Machine-learning estimates, not calculations

crystal	functional	remark	work of separation (WoS) [J/m2]
Ta(110) on top of CaGa4O7(100)	ML-predicted r2SCAN+rVV10	this method failed a lab check: work of separation	2.95